Estimates for ideal, clean interfaces

NbPd<sub>3</sub>(112)/tantalum nitride (11-20) (P-6m2); estimated r2SCAN+rVV10; interfacial work of separation: 4.26 J/m²
Al<sub>3</sub>Sc(111)/yttrium diboride (10−11); estimated r2SCAN+rVV10 (remark: this method has passed no lab check, and failed one on pairs that react); interfacial work of separation: 2.44 J/m²
Fd-3m NdMg2(110) on P63/mcm Ti5Si3(10-10); estimated r2SCAN+rVV10; interfacial work of separation: 2.65 J/m²
Ti<sub>3</sub>InN(100)/lithium hydride (100); estimated r2SCAN+rVV10 (remark: this method failed a lab check: work of separation); interfacial work of separation: 1.83 J/m²
Sr<sub>3</sub>SnO(100)/barium peroxide (001); estimated r2SCAN+rVV10 (remark: this method failed a lab check: work of separation); interfacial work of separation: 1.22 J/m²
I-4 ZnAl2Se4(001) on I41/amd TiO2(112); estimated r2SCAN+rVV10; interfacial work of separation: 1.03 J/m²
lutetium(0001)/aluminum diboride (10-12); estimated r2SCAN+rVV10; interfacial work of separation: 3.98 J/m²
nickel(100)/YCu<sub>5</sub>(10-10); estimated r2SCAN+rVV10; interfacial work of separation: 3.76 J/m²
I4/mmm Pt2Si(101) on Pm-3n Nb3Pt(100); estimated r2SCAN+rVV10; interfacial work of separation: 3.77 J/m²
niobium ditelluride (20-1)/Ta<sub>6</sub>S(001); estimated r2SCAN+rVV10; interfacial work of separation: 2.18 J/m²
Cmcm BaPdS2(110) on P42/nmc HfO2(100); estimated r2SCAN+rVV10; interfacial work of separation: 0.81 J/m²
lanthanum(111)/molybdenum disilicide (110); estimated r2SCAN+rVV10 (remark: this method has passed no lab check, and failed one on pairs that react); interfacial work of separation: 2.71 J/m²
I4/mcm Ir3Si(001) on Fm-3m ZrB12(100); estimated r2SCAN+rVV10; interfacial work of separation: 5.28 J/m²
vanadium aluminum carbide (0001)/trititanium aluminide (0001); estimated r2SCAN+rVV10; interfacial work of separation: 5.29 J/m²
Na(110) on ZnAl2O4(001) (spinel structure); estimated r2SCAN+rVV10 (remark: this method failed a lab check: a work of adhesion's change between two substrates); interfacial work of separation: 1.14 J/m²
tungsten mononitride (10-10)/PdGa(110); estimated r2SCAN+rVV10; interfacial work of separation: 1.39 J/m²
scandium diboride (10-11)/La<sub>2</sub>BiO<sub>2</sub>(103); estimated r2SCAN+rVV10; interfacial work of separation: 1.82 J/m²
cadmium(0001)/beryllium aluminate (101); estimated r2SCAN+rVV10 (remark: this method failed a lab check: a work of adhesion's change between two substrates); interfacial work of separation: 0.66 J/m²
Cmcm La3TaO7(110) on R-3m TlBiTe2(0001); estimated r2SCAN+rVV10; interfacial work of separation: 0.89 J/m²
Fd-3m NdPt2(100) on F-43m BN(100); estimated r2SCAN+rVV10 (remark: this method failed a lab check: work of separation); interfacial work of separation: 3.04 J/m²
SmRh(110)/Pt<sub>2</sub>B(0001); estimated r2SCAN+rVV10; interfacial work of separation: 3.4 J/m²
thorium monotelluride (110)/PtCoO<sub>2</sub>(0001); estimated r2SCAN+rVV10; interfacial work of separation: 4.81 J/m²
copper(100)/silicon disulfide (110); estimated r2SCAN+rVV10 (remark: this method failed a lab check: work of separation); interfacial work of separation: 0.46 J/m²
lithium(110)/C49-type titanium disilicide (001); estimated r2SCAN+rVV10 (remark: this method has passed no lab check, and failed one on pairs that react); interfacial work of separation: 1.85 J/m²